Predictions of a model fitted to DFT for known or invented materials (not first-principles results).

Formula & Symmetry & Method & Result \\
\hline
Cs8Y & I4/mmm & ML-r2SCAN & elastic constant C$_{33}$ 14 GPa \\
La$_{2}$AuAlTe$_{5}$ & No. 36 & ML-r2SCAN+rVV10 & electron effective mass m$_{e}$* along the c direction 0.7 mₑ \\
SrTh2BiSb2 & P-3m1 & ML-r2SCAN+rVV10 & imaginary part of the dielectric constant due to interband transitions at 0.5 eV 13 \\
Ba$_{3}$Cu$_{8}$Bi$_{3}$ & No. 12 & ML-r2SCAN+rVV10 & formation energy with SOC -0.2 eV per atom \\